A fitted model's guesses for known or invented materials

ML-r²SCAN+rVV10 run on amorphous Si72Nb22Cu6 oxynitride with 30% N (remark: a learned potential made the glass) finished: elastic modulus (E) = 105 GPa